a-La2O3-Y2O3-Sc2O3 (molar ratio 51:27:22) by ML-r2SCAN meta-GGA (remark: a learned potential made the glass) → energy of formation -3.41 eV atom⁻¹